Estimates, from a fitted model

Columns: ML-estimated elastic constant C44 [GPa]; ML-estimated thermal conductivity k [W/(cm K)]; ML-estimated Debye temperature [kelvins]
FeAlCu2 105 0.410 371
Rb2.95Sr0.05N 1.92 0.0104 107
Co3 Mo1 Tc1 129 0.190 473
O8 Sn1 W2 29.4 0.0447 311
Nb0.53Mo0.47 55 1.24 364
Cd3 Ir1 Y10 31.6 0.0094 233
ITlCl2 5.0 0.0052 108
tetragonal In0.88Sn0.12 (I4/mmm, #139) 7.4 0.50 112
P0.83Ag0.17 32.6 0.0266 320
Ti0.9Ru0.1C0.91 188 0.245 849